compound	symmetry	theory	remark	result
GeS2	P21/c	ML-r2SCAN+rVV10	-	isotope-pure κph at T = 300 K, averaged over directions (BTE, r2SCAN) 1.26 W/mK
anti-ThCr2Si2-type La2BiO2 (103) contact on hexagonal Si3N4 (10-10)	-	ML-r2SCAN+rVV10 with HSE06 band edges	this method failed a lab check	electron barrier height 3.52 eV
Ta2Fe3Os	P6_3/mmc	ML-r2SCAN meta-GGA	-	bulk modulus 215 GPa
Rh3ZnSi4	P-4n2	ML-HSE06 hybrid DFT	-	predicted Eg 0.00 eV
NiPtN2F12	P-1	ML-r2SCAN meta-GGA	-	mh* 15.5 m0
Sr2Rh2O5	Pbca	ML-r2SCAN meta-GGA	without LO-TO splitting	maximum zone-center phonon frequency (no LO-TO splitting) 639 1/cm
NiTi2O5	C2/c	ML-HSE06, on the structure from r2SCANh	-	high-frequency dielectric constant (HSE06) 5.43
ZnLu2TaO6	P1	ML-r2SCAN+U	-	mh* 4.6 m0
AlSiO3	R-3	ML-HSE06 hybrid DFT	-	predicted Eg 6.99 eV
Ca3BeSe4	I-42m	ML-r2SCAN+rVV10	-	bulk modulus 44.1 GPa
Ca3PtZn	P2_1/c	ML-r2SCAN meta-GGA	-	heat of formation -0.54 eV per atom
Ba0.5Sr0.5TiO3/KNbO3 heterojunction, pseudomorphic on PbZrO3(001)	-	an ML model of a dielectric-dependent hybrid+SOC	this method failed a lab check	ΔEc (KNbO3 relative to Ba0.5Sr0.5TiO3) -0.47 eV
TcTiGeO6	P4_2nm	ML-r2SCAN+U	-	electron effective mass 2.70 m0
K2BiMoO4(PO4)	Ibca	ML-r2SCAN meta-GGA	-	heat of formation -2.22 eV per atom
Cd3Sb2O8	C2/c	ML-r2SCAN meta-GGA	-	shear modulus 36.1 GPa
RbPtSn	Cmce	ML-r2SCAN meta-GGA	-	shear modulus 13.7 GPa